Task: estimate the ML-r²SCAN+U result for orthorhombic ZnSrO2 [Cmcm] (remark: without LO-TO splitting).
Answer: maximum zone-center phonon frequency (no LO-TO splitting) 604 cm^-1

Task: estimate the ML-r2SCAN result for BAs(001) covered by Sn.
Answer: specific interfacial energy 0.48 J m⁻²

Q: What does ML-r²SCAN+rVV10 with HSE06 band edges give for Se on S's site in FrLaS2 [R-3m] (in the growth that favours it most) (remark: further charges may be stable)?
A: The formation energy ΔE_f with the Fermi level at the center of the bandgap is 0.31 eV.

Task: estimate the ML-r²SCAN+rVV10 with HSE06 band edges result for the TaC(100)/single-layer MoS2 junction (remark: this method failed a lab check).
Answer: n-type Schottky barrier 0.20 eV

Task: estimate the ML model of a dielectric-dependent hybrid + spin-orbit coupling result for a PbHfO3/SrZr0.75Hf0.25O3 heterostructure, pseudomorphic on PbSnO3(001) (remark: this method failed a lab check).
Answer: band offset CBM(second layer) − CBM(first layer) 1.29 eV

Task: estimate the ML model of the study of adsorption in HSE06 (starting from r²SCAN's structures) result for the orthorhombic Co3Ga(101) surface [Amm2].
Answer: adsorption energy E_ads of O at the HSE06 level 0.08 eV

Task: estimate the ML-r2SCAN result for orthorhombic TaZrBaRbO6 [Cmcm].
Answer: modulus of rigidity 82 GPa

Q: What does ML-r2SCAN give for the (010) surface of TiInSi [Pca21]?
A: The surface energy γ is 0.89 J m⁻².

Q: What does ML-r²SCAN with HSE06 band edges give for a F antisite on the Cl site in cubic Al2Sr10ClF25 [Fd-3m] (remark: further charges may be stable)?
A: The trap level E_t − E_v (-/0) is 6.67 eV.

Task: estimate the ML-r²SCAN+D3 result for Ga–As glass (15 at.% Ga and 85 at.% As) (remark: a learned potential made the glass).
Answer: formation energy -0.16 eV/atom

Q: What does ML-r2SCAN give for amorphous Ge36As4Ta60 (remark: a learned potential made the glass)?
A: The static k value is 18.7.

Q: What does ML-r²SCAN+rVV10 give for cubic Ca2P7I [P213]?
A: The bulk elastic modulus is 33.1 GPa.

Q: What does ML-r²SCAN with hybrid band edges give for the interface between a-Nd0.6Hf0.4O1.7 and GaN (remark: a learned potential made the glass; this method failed a lab check; 4f levels left out)?
A: The electron barrier height is 1.67 eV.

Task: estimate the ML-r²SCAN+rVV10 with HSE06 band edges result for tetragonal AgAuF4(101) covered by fcc Pd(100) (remark: this method failed a lab check).
Answer: n-type Schottky barrier 1.02 eV

Task: estimate the ML-r2SCAN result for tetragonal Cu6LuSmBa4O12 [P4/mmm] (remark: 4f levels left out).
Answer: predicted bandgap 0.00 eV

Task: estimate the ML-r²SCAN+rVV10 result for the monoclinic Na2GeS3(010) surface [C2/c].
Answer: valence band maximum below the vacuum level 5.30 eV